Estimates, from a fitted model

# ML-estimated refractive index
KPrFeSbO6 2.1
VPSe 3.9
FeSiS₃ 2.6
H16C13Se3N14 1.8
Rb5Li2Br3Cl4 1.6
Y₂SiSeO₄ 2.1
H2Co(SiO3)2 1.6
Mg₂TiSi₂O₈ 1.8